Properties predicted by machine learning (not first-principles results).

La3Y on amorphous ZrO2 by ML-DFT (r2SCAN) (remark: a learned potential made the glass; this method failed a lab check) => EWF 3.59 eV
ReTc in contact with a-Al2O3 by ML-DFT (r2SCAN) (remark: a learned potential made the glass; this method failed a lab check) => EWF 4.19 eV
SnZr in contact with a-Al2O3 by ML-DFT (r2SCAN) (remark: a learned potential made the glass; this method failed a lab check) => EWF 3.98 eV
crystalline TaYN2 in contact with a-ZrO2 by ML-DFT (r2SCAN) (remark: a learned potential made the glass; this method failed a lab check) => EWF 3.59 eV
crystalline NiYN2 in contact with a-Al2O3 by ML-DFT (r2SCAN) (remark: a learned potential made the glass; this method failed a lab check) => EWF 3.77 eV
V3Ir in contact with a-Al2O3, with 7 interfacial O atoms per nm² by ML-DFT (r2SCAN) (remark: a learned potential made the glass; this method failed a lab check) => EWF 4.76 eV
crystalline CuZrN2 in contact with a-HfO2 by ML-DFT (r2SCAN) (remark: a learned potential made the glass; this method failed a lab check) => EWF 4.06 eV
Ag3Ir in contact with a-ZrO2 by ML-DFT (r2SCAN) (remark: a learned potential made the glass; this method failed a lab check) => EWF 4.15 eV
Re3Pt in contact with a-Al2O3 by ML-DFT (r2SCAN) (remark: a learned potential made the glass; this method failed a lab check) => EWF 4.61 eV
Cu3Ca in contact with a-ZrO2 by ML-DFT (r2SCAN) (remark: a learned potential made the glass; this method failed a lab check) => EWF 3.59 eV
Pd3Co in contact with a-SiO2 by ML-DFT (r2SCAN) (remark: a learned potential made the glass; this method failed a lab check) => EWF 4.70 eV
crystalline copper in contact with a-ZrO2, with 4.5 interfacial O atoms per nm² by ML-DFT (r2SCAN) (remark: a learned potential made the glass; this method failed a lab check) => EWF 5.38 eV